Estimated by a model fitted to DFT

## tetragonal CuAu(110)/monoclinic ZrTe$_3$(001) junction
estimated r²SCAN+rVV10 results
work of separation: 1.1 J/m2

## orthorhombic HfSi$_2$(010)/rhombohedral SnSb$_2$Te$_4$(0001) junction
estimated r²SCAN+rVV10 results
remark: this method failed a lab check: work of separation
work of separation: 1.4 J/m2

## orthorhombic FeAl$_6$(100)/cubic Pd$_{16}$S$_7$(110) junction
estimated r²SCAN+rVV10 results
work of separation: 3.6 J/m2

## Pm-3m TmMg(100) on F-43m BN(110)
estimated r²SCAN+rVV10 results
remark: this method failed a lab check: work of separation
work of separation: 2.2 J/m2

## A15 W(100)/NaCl-type InTe(100) junction
estimated r²SCAN+rVV10 results
work of separation: 2.3 J/m2

## cubic Ir(110)/palmierite-type Sr$_3$V$_2$O$_8$(01$\bar{1}$2) junction
estimated r²SCAN+rVV10 results
remark: this method failed a lab check: work of separation
work of separation: 1.3 J/m2

## tetragonal FePt(100)/B2 NdZn(110) junction
estimated r²SCAN+rVV10 results
work of separation: 3.6 J/m2

## rhombohedral Pt$_2$Te$_3$(0001)/hexagonal YCu$_5$(10$\bar{1}$0) junction
estimated r²SCAN+rVV10 results
work of separation: 1.6 J/m2

## MgCu2-type ScNi$_2$(100)/cubic CaO(100) junction
estimated r²SCAN+rVV10 results
remark: this method failed a lab check: work of separation
work of separation: 2 J/m2

## orthorhombic AlGaN$_2$(100) [wurtzite (11-20)]/monoclinic TaON(100) junction
estimated r²SCAN+rVV10 results
work of separation: 3.5 J/m2

## inverse perovskite Ti$_3$AlN(100)/tetragonal Pt$_2$Si(101) junction
estimated r²SCAN+rVV10 results
work of separation: 3.4 J/m2

## Fm-3m TiN(100) on P-4m2 HgCdTe2(001) [zincblende (100)]
estimated r²SCAN+rVV10 results
remark: this method failed a lab check: work of separation
work of separation: 0.7 J/m2

## hexagonal Mg(10$\bar{1}$1)/cubic Ir(100) junction
estimated r²SCAN+rVV10 results
work of separation: 4.4 J/m2

## B3 BeTe(111)B/rhombohedral RbTmS$_2$(0001) junction
estimated r²SCAN+rVV10 results
work of separation: 0.5 J/m2

## Fm-3m Co2MnSi(111) on R32 Ni3S2(10-11)
estimated r²SCAN+rVV10 results
work of separation: 2.8 J/m2

## Pnma GeS(001) on I4/mmm KAgO(110)
estimated r²SCAN+rVV10 results
work of separation: 0.4 J/m2

## I4/mmm In(001) on P3121 BeF2(10-11)
estimated r²SCAN+rVV10 results
remark: this method failed a lab check: work of separation
work of separation: 0.4 J/m2

## cubic CdF$_2$(111)/Nowotny–Juza LiZnN(110) junction
estimated r²SCAN+rVV10 results
work of separation: 1.5 J/m2

## CsCl-type TbMg(110)/tetragonal NbP(103) junction
estimated r²SCAN+rVV10 results
work of separation: 2.6 J/m2

## B2 HoHg(110)/orthorhombic Y$_3$TaO$_7$(100) junction
estimated r²SCAN+rVV10 results
remark: this method failed a lab check: work of separation
work of separation: 1.9 J/m2

## P-62m TaN(11-20) on Fm-3m ScAs(100)
estimated r²SCAN+rVV10 results
work of separation: 1.1 J/m2

## I4/mmm CaO2(001) on I4/mcm KInTe2(110)
estimated r²SCAN+rVV10 results
work of separation: 0.5 J/m2

## trigonal Co$_2$AlSi$_2$(11$\bar{2}$0)/cubic LaTe(100) junction
estimated r²SCAN+rVV10 results
work of separation: 1.7 J/m2

## 413 MAX phase AlTi$_4$N$_3$(0001)/tetragonal MnGa(001) junction
estimated r²SCAN+rVV10 results
work of separation: 4.2 J/m2

## Fm-3m TaC(100) on P4/nmm ThOSe(001)
estimated r²SCAN+rVV10 results
remark: this method failed a lab check: work of separation
work of separation: 0.7 J/m2

## orthorhombic Ru$_4$Si$_3$(001)/hexagonal GaN(10$\bar{1}$0) junction
estimated r²SCAN+rVV10 results
remark: this method failed a lab check: work of separation
work of separation: 2.4 J/m2

## film of AgMg(110) on zabuyelite-type Li$_2$CO$_3$(001)
estimated r²SCAN+rVV10 results
remark: this method failed a lab check: a work of adhesion's change between two substrates
work of separation: 0.4 J/m2

## fcc Cu(100)/cubic PbF$_2$(111) junction
estimated r²SCAN+rVV10 results
remark: this method failed a lab check: work of separation
work of separation: 0.7 J/m2

## Pnma TiSi(001) on P-3m1 PtSe2(0001)
estimated r²SCAN+rVV10 results
work of separation: 1.2 J/m2

## Mn5Si3-type Y$_5$Si$_3$(0001)/rhombohedral Bi$_2$Se$_3$(0001) junction
estimated r²SCAN+rVV10 results
remark: this method failed a lab check: work of separation
work of separation: 2.2 J/m2

## rhombohedral HgIn(01$\bar{1}$2)/tetragonal Hf$_3$Si$_2$(100) junction
estimated r²SCAN+rVV10 results
work of separation: 2.3 J/m2

## tetragonal Co$_2$B(101)/cubic TiIr$_3$(110) junction
estimated r²SCAN+rVV10 results
work of separation: 5.2 J/m2